Estimated by a model fitted to DFT

When C substituting for O in the first coordination shell of Mo on the Zr sublattice in monoclinic ZrO2 (P21/c) is calculated with surrogate HSE06 (remark: shallow levels aren't counted), the E_C − ε(0/-1) is 1.65 eV.